Estimates from a network trained on simulations for possibly hypothetical materials:

ML-r2SCAN meta-GGA gives Cs3NaZn2Br8 in I-4 a polaron mass for electrons of 0.82 m₀.